| Formula | Symmetry | Theory | Debye temperature [K] |
|---|---|---|---|
| Bi4Se | R-3m | ML-DFT (r2SCAN) | 139 |
| Sc2Pd6P5 | I4/mmm | ML-DFT (r2SCAN) | 312 |
| PuAgBi3W2Au2O3 | C2 | ML-DFT (r2SCAN) | 176 |
| V6RuRh | Amm2 | ML-DFT (r2SCAN) | 480 |
| Y3Ir2Ge3 | Cmcm | ML-DFT (r2SCAN) | 318 |
| SbTe2 | R-3m | ML-r²SCAN+rVV10 | 126 |
| SrCuNiF7 | C2 | ML-r²SCAN+U | 364 |
| Mg2ScV3Pt6 | Immm | ML-DFT (r2SCAN) | 345 |
| Ba2CuCaO4 | P4/mmm | ML-DFT (r2SCAN) | 343 |
| AgIn4AlSe8 | P-42m | ML-r²SCAN+rVV10 | 189 |
| Ba3Ga2(HPO3)6 | R-3 | ML-DFT (r2SCAN) | 415 |
| BaCu2Si | P6_3/mmc | ML-DFT (r2SCAN) | 268 |
| Mg3Mn2O7 | I4/mmm | ML-r²SCAN+U | 806 |
| TiMnAl6 | P4/mmm | ML-DFT (r2SCAN) | 668 |
| Fe2RhO2(NO3) | R-3 | ML-r²SCAN+U | 531 |
| Ba3AlGe3 | Imm2 | ML-DFT (r2SCAN) | 227 |
| Ba2Ca3Al7In4Au5 | P4mm | ML-DFT (r2SCAN) | 238 |
| TbAu2Al2 | P4/nmm | ML-DFT (r2SCAN) | 244 |
| Cr7ZnSb2 | I4/mmm | ML-DFT (r2SCAN) | 354 |
| CsZn4(BO3)(PO4)2 | P2_1/m | ML-DFT (r2SCAN) | 296 |
| YCo4Si2 | Pnnm | ML-DFT (r2SCAN) | 489 |
| YbBiAg | P-62m | ML-DFT (r2SCAN) | 170 |
| MgZn4In3Ni6 | Cm | ML-DFT (r2SCAN) | 324 |
| Ca2FeNiB2 | P-4m2 | ML-r²SCAN+rVV10 | 413 |
| Na4Pd3RhO8 | Fmmm | ML-DFT (r2SCAN) | 423 |
| Zr4AlAu | P4/mcc | ML-DFT (r2SCAN) | 246 |
| Ca3Zn4Sn4Ge2Pt2 | Amm2 | ML-DFT (r2SCAN) | 236 |
| Y8CoZn2 | C2/m | ML-DFT (r2SCAN) | 233 |
| Sr2Ni3F10 | C2/m | ML-r²SCAN+U | 381 |
| ErRhSb | Pnma | ML-DFT (r2SCAN) | 260 |
| Mo5Sb4 | I4/m | ML-DFT (r2SCAN) | 315 |
| C6H4N6O8Pb3 | C2/c | ML-r²SCAN+rVV10 | 248 |